# Neural-network predictions for real and hypothetical materials (not simulated directly)

[ML-PBEsol] hexagonal AlTi₄C₃ (space group P6₃/mmc): modulus of elasticity = 349 GPa
[ML-r²SCAN] Lu2(CN2)3 (space group R32): C33 = 217 GPa
[ML-r²SCAN+rVV10] rhombohedral NpTlNa₂Cl₆ (space group R3): ΔE to next VB (same spin) = 0.052 eV
[ML-r²SCAN] trigonal GaSrLiF₆ (space group P3̄1c): ab-plane hole mass = 25.6 m_0
[ML-r²SCAN] monoclinic Ga₄NaK₃O₈ (space group P2₁/c): estimated minimum vertical gap between the valence and conduction bands = 3.57 eV
[ML-r²SCAN+U shifted to the HSE06 gap] trigonal CrScAg₂O₄ (space group P3̄m1): RI at 589 nm (along c) = 2.35
[ML-r²SCAN+rVV10] Cs3Cd2MnCl9 (space group P-3m1): gap to the next-higher conduction band = 2.43 eV
[ML-r²SCAN+rVV10] rhombohedral CrPdBa₂ (space group R3m): Im ε_inter at ħω = 3 eV = 7.31